Approximate values from a learned model for materials that may not exist (not calculations):

an YPb2/ZnS(001) stack was studied in ML-r2SCAN, where its interface energy equals -0.80 J/m². Within ML-r2SCAN+rVV10 with HSE06 band edges, Pm-3m Ni3Si(110) on R-3m Sb2Te3(0001) (remark: this method failed a lab check) is found to have an electron barrier of -0.07 eV. Within ML-r2SCAN+rVV10, amorphous Ni67W16Si11Ta6 oxide (remark: a learned potential made the glass) is found to have a Young's modulus of 78 GPa. Within ML-r2SCAN, LaCuSn (P4/nmm) is found to have a plasma frequency of 2.07 eV. Within ML-RPBE, the (111) surface of Fe (iron) (No. 225) is found to have an adsorption energy of CO by RPBE of -1.59 eV. Within ML-r2SCAN, Ba2 Ga1 Nb1 O6 (No. 131) is found to have an electron effective mass of 1.13 m_e. Within ML-r2SCAN+rVV10 with HSE06 band edges, F-43m ZrCoBi(110) on P-4m2 Ga2AsP(100) [zincblende (110)] is found to have a valence offset (film less substrate) of 0.14 eV. Within ML-r2SCAN, Ag1 Li2 N1 (No. 216) is found to have a bulk modulus of 80 GPa. a BaGeO3/AgTaO3 heterostructure (substrate: SrSnO3(001)) was studied in an ML model of a dielectric-dependent hybrid with spin–orbit coupling (remark: this method failed a lab check), where its electron barrier from the first layer into the second equals 1.85 eV. In0.875Ga0.125P/InAs0.75P0.25 on AlP(001) was studied in ML-HSE06 with spin–orbit coupling (remark: this method failed a lab check), where its hole barrier from the first layer into the second equals -0.56 eV. Within ML-r2SCAN, B6 Ti1 V2 (No. 191) is found to have a formation energy of -0.87 eV/atom. Within ML-r2SCAN+rVV10, non-crystalline Ge-Se-Sb-Te (27 at.% Se, 12 at.% Sb and 10 at.% Te, balance Ge) (remark: a learned potential made the glass) is found to have a Young's modulus of 37.3 GPa. the Pb3As2Ti6 bilayer was studied in ML-r2SCAN+rVV10 (remark: this method failed a lab check), where its work of separation equals 0.413 J/m². Within ML-r2SCAN+rVV10 with HSE06 band edges, Er(10-11) (P63/mmc)/Lu2O3(110) (Ia-3) (remark: this method failed a lab check; 4f levels left out) is found to have an electron barrier of 0.91 eV. Within ML-r2SCAN with HSE06 band edges, a B_{C} center in Al4 C2 S1 Se1 (No. 82) (remark: further charges may be stable) is found to have a transition level above valence band (0/-1) of 1.34 eV. Within ML-r2SCANh, Al1 Ba3 Li1 Sb2 Se2 (No. 10) is found to have a static dielectric constant of 14.0.